# A fitted model's guesses (not simulated directly)

ML-DFT-PBEsol gives orthorhombic LaTi3N4 [Cmmm] an electrical resistivity at 300 K of 37.4 μΩ cm. ML-DFT (r2SCAN) gives tetragonal HfZr2NbO [P4/mmm] an electrical resistivity at 300 K of 25.4 μΩ cm. ML-DFT-PBEsol predicts that cubic NbC [Fm-3m] has an electrical resistivity at 300 K of 17.4 μΩ cm. ML-DFT (r2SCAN) predicts that rhombohedral Ca3Cu6Mg5 [R3] has an electrical resistivity at 300 K of 18.0 μΩ cm. ML-DFT (r2SCAN) gives Ga2Ag3Mg [Cm] an electrical resistivity at 300 K of 10.8 μΩ cm. ML-DFT (r2SCAN) predicts that CsNb6S8 [P4/nmm] has an electrical resistivity at 300 K of 158 μΩ cm. ML-PBEsol + spin-orbit coupling gives monoclinic HfMg4Ti2Ni4 [P2/m] an electrical resistivity at 300 K of 38.5 μΩ cm. ML-DFT (r2SCAN) predicts that cubic LiZr3C4 [Pm-3m] has an electrical resistivity at 300 K of 14.9 μΩ cm. ML-DFT (r2SCAN) predicts that orthorhombic Cr5B2PtRh [Immm] has an electrical resistivity at 300 K of 69 μΩ cm. ML-DFT (r2SCAN) predicts that orthorhombic Ti2TaSi [Cmcm] has an electrical resistivity at 300 K of 40.4 μΩ cm. ML-DFT-PBEsol gives SrMg3Zn2 [Fmmm] an electrical resistivity at 300 K of 16.7 μΩ cm. ML-DFT (r2SCAN) predicts that La7Ni2Ga [P4/mbm] has an electrical resistivity at 300 K of 285 μΩ cm.